* HfO2 covered by crystalline V3ZrC4, with 4.5 O/nm² at the interface: ML-r²SCAN (remark: a learned potential made the glass; this method failed a lab check) metal gate effective work function 3.85 eV
* ZrO2 covered by Nb3Sb: ML-r²SCAN (remark: a learned potential made the glass; this method failed a lab check) metal gate effective work function 4.05 eV
* Au2Zn3 (Fdd2), (Au_Zn + Zn_Au) defect complex, charge: 0: ML-r²SCAN formation energy of a close antisite pair 0.12 eV
* Cu3Al(001)/RbI(100) interface: ML-r2SCAN+rVV10 with HSE06 band edges (remark: this method failed a lab check) Schottky barrier Φn 2.21 eV